Machine-learning estimates for possibly hypothetical materials (not first-principles results).

We ran ML-r²SCAN+rVV10 on HfMo3O8 in P-6m2 and found that its m* of holes parallel to the (001) plane is 2.91 m_e. We ran ML-DFT (r2SCAN) on Mg8Ti3Zn3Ru7 in P-6m2 and found that its maximum local spin magnetic moment μ_spin within a sphere is 0.44 Bohr magnetons. We ran ML-r²SCAN + spin-orbit coupling on wurtz-stannite AgCd2GaS4 and found that its r2SCAN Eg w/ SOC is 1.59 eV. We ran ML-DFT (r2SCAN) on YTiPt6 in P4/mmm and found that its volume-specific absorption cross-section σ_abs/V of a small sphere in H₂O (700–1350 nm) is 2.40 μm²/μm³. We ran ML-r²SCAN+rVV10 on YAlO3 (100) (Pnma) grown on Lu2O3 (100) (Ia-3) and found that its shortest nearest-neighbour distance across the interface is 1.99 Å. When Sr7Ca2Pd40Pt5 in R32 is calculated with ML-DFT (r2SCAN), the R at the reflectance dip is 52.1 %. When GeS in R3m is calculated with ML-hybrid DFT (HSE06), the refr. index is 4.18. We ran ML-r²SCAN+rVV10 shifted to the HSE06 gap on RbLuGeS3 in P2_1/m and found that its α_dir(589 nm) is 3.1 per μm. When ZrNiHg in Cmcm is calculated with ML-DFT (r2SCAN), the minimum principal-axis bare plasma energy ħω_p,min is 2.91 eV. We ran ML-r²SCAN+U shifted to the HSE06 gap on CrV3O9 in P2 and found that its zero-frequency electronic refractive index is 2.16. When La2ZnPt4Si3 in P-4m2 is calculated with ML-DFT (r2SCAN), the 44 component of the elastic stiffness tensor in Voigt notation is 62.2 GPa. When Zr2CrPt9 in P4/mmm is calculated with ML-DFT (r2SCAN), the 66 component of the elastic stiffness tensor in Voigt notation is 125.5 GPa. We ran ML-DFT (r2SCAN) on InTeO4 in Cm and found that its abs(dh) is 5.62 pC/N. We ran ML-DFT (r2SCAN) on Ca2Pt2Sn in Fdd2 and found that its unscreened Drude plasma frequency ħω_p is 2.72 eV. We ran ML-DFT (r2SCAN) on Cu3Ta2O8 in P2_1/c and found that its energy offset of the next same-spin conduction band is 0.01 eV. We ran ML-r²SCAN+rVV10 on MnVMo3S11 in P-3 and found that its cohesive energy (E_coh) is 4.62 eV atom⁻¹.